Surrogate-model predictions

| Formula | Theory | Remark | Ideal work of separation [J m⁻²] |
|---|---|---|---|
| Cmcm Ta3N5(110) on R-3c Ga2O3(01-12) | surrogate r²SCAN+rVV10 | - | 1.7 |
| P63/mmc Zr2InN(10-10) on Immm RbO(011) | surrogate r²SCAN+rVV10 | this method failed a lab check: work of separation | 0.4 |
| P-3m1 Ti2O(01-11) on R-3m Al4C3(0001) | surrogate r²SCAN+rVV10 | this method failed a lab check: work of separation | 1.8 |
| Pm-3m HoRh(111) on R-3m GeSb2Te4(0001) | surrogate r²SCAN+rVV10 | this method failed a lab check: work of separation | 2 |
| Pm-3m TmAu(100) on R-3c LaCuO3(01-12) | surrogate r²SCAN+rVV10 | - | 6.4 |
| CeO$_{2}$ (110)/MgO (100) junction | surrogate r²SCAN+rVV10 | - | 0.8 |
| Fm-3m TaN(100) on Cmcm VB(111) | surrogate r²SCAN+rVV10 | - | 3.2 |
| YIr$_{2}$ (111)/HfB$_{2}$ (0001) junction | surrogate r²SCAN+rVV10 | - | 5.3 |
| LaS (100)/MgB$_{2}$ (10$\bar{1}$0) junction | surrogate r²SCAN+rVV10 | - | 2.1 |
| HfSi (210)/TaON (100) junction | surrogate r²SCAN+rVV10 | this method failed a lab check: work of separation | 1.9 |
| TbMg (100)/Dy (10$\bar{1}$0) junction | surrogate r²SCAN+rVV10 | - | 2.1 |
| Fm-3m ErAs(100) on Fm-3m Li3Sb(100) | surrogate r²SCAN+rVV10 | this method failed a lab check: work of separation | 0.9 |
| V$_{3}$S (110)/Mo$_{2}$C (010) junction | surrogate r²SCAN+rVV10 | - | 4.1 |
| Ti$_{3}$Se$_{4}$ (10$\bar{1}$0)/Re (10$\bar{1}$1) junction | surrogate r²SCAN+rVV10 | - | 2.2 |
| CuZn(110) on CaMoO4(112) (scheelite structure) | surrogate r²SCAN+rVV10 | this method failed a lab check: a work of adhesion's change between two substrates | 0.5 |
| HoHg (111)/AlSb (111)A junction | surrogate r²SCAN+rVV10 | this method failed a lab check: work of separation | 2.1 |
| Ni$_{3}$Sn$_{4}$ (001)/BiCuS$_{2}$ (001) junction | surrogate r²SCAN+rVV10 | this method failed a lab check: work of separation | 1.1 |
| Pm-3m VTc(110) on P-3m1 MgCl2(0001) | surrogate r²SCAN+rVV10 | this method failed a lab check: work of separation | 0.2 |
| P4/mmm TiAl(101) on P63/mmc Mg(10-11) | surrogate r²SCAN+rVV10 | - | 2.1 |
| PdCu$_{3}$ (110)/Si (111) junction | surrogate r²SCAN+rVV10 | this method failed a lab check: work of separation | 3.2 |
| ScAs (100)/Cs$_{2}$HgO$_{2}$ (101) junction | surrogate r²SCAN+rVV10 | this method failed a lab check: work of separation | 0.3 |
| TiW (100) [bcc (100)]/SnS$_{2}$ (0001) junction | surrogate r²SCAN+rVV10 | this method failed a lab check: work of separation | 4.2 |
| Rb$_{2}$PtC$_{2}$ (11$\bar{2}$0)/cubic ZnS (110) junction | surrogate r²SCAN+rVV10 | - | 0.7 |
| P63/mmc Be(10-10) on Fd-3m ScNi2(100) | surrogate r²SCAN+rVV10 | - | 4 |